To the reader: each result here is what a machine-learned model estimates the named functional would give, not a calculation or measurement. Some random noise has been added.

Note on the zinc interstitial added to a monovacancy with two Be substituted in its first shell in diamond cubic Si (Fd-3m): attachment energy (one extra neutral interstitial joining a neutral cluster, positive if bound) with ML-HSE06 is 3.6 eV.
The ML-HSE06 functional places the E_bind (energy cost of separating the pair) for neutral pair from neutral constituents for interstitial B next to interstitial O in MgO (Fm-3m) at 5.7 eV.
Q: What is the ML-HSE06 binding energy for neutral pair from neutral constituents (energy cost of separating the pair) for Te on As's site next to interstitial W in cubic BAs (F-43m)? A: 0.2 eV.
The ML-r2SCAN prediction for the interface segregation energy (lowest-energy interface site minus semiconductor bulk site) of arsenic on the Si sublattice at the Si (111) face beneath a layer of Ni3Ge (remark: an idealized interface) is about -0.6 eV.
In ML-r2SCAN, the work of adhesion (energy per area to part the interface into relaxed surfaces, leaving the impurity where the energy is lower) associated with W5Si3 (101) coated with Cu (001), with sulfur at a coverage of 0.38 ML at the boundary (remark: not checked against measurements) is about 1.22 J/m^2.
In this work, the binding energy (positive if they attract) (between neutral defects) for the Br-N pair (Br_Si–N_i) in zinc-blende Si0.5Ge0.5 (F-43m, cubic, ordered alloy phase) at the ML-HSE06 level is 1.4 eV.
The short answer is that the ML-r2SCAN best-site segregation energy (interface minus semiconductor interior) for cobalt at an interstitial site at the plane of contact between Gd3Si5 and SiGe (001) (remark: an idealized interface) is about -2.8 eV.
ML-HSE06 | substitutional Te on the O site paired with Mn in an interstitial position in theta-Al2O3 | E_bind (positive if bound) for neutral pair from neutral constituents | about 0.4 eV
ML-HSE06 total binding energy for the vacancy-centred Ga3TeV cluster in diamond cubic Si (remark: all defects neutral): 7.0 eV.
Question: For the La (111)/Hf-terminated HfB2 (0001) interface after the addition of 3.9e14 atoms/cm² of sulfur (remark: not checked against measurements), what is the relaxed separation work in ML-r2SCAN? Answer: 2.0 J/m^2.
Modelling vanadium on Ge's site next to interstitial Al in zinc-blende SiGe (F-43m, an ordered alloy) with ML-HSE06, one finds that the binding energy of the complex (neutral defects, energy cost of separating the pair) is 1.8 eV.
The ML-r²SCAN+rVV10 prediction for the relaxed separation energy per unit area of a film of Sn (100) on HfGeO4 (001) with 11.7 boron atoms per square nanometre at the interface (remark: this method failed a lab check: a work of adhesion's change between two substrates) is about 0.5 J/m^2.
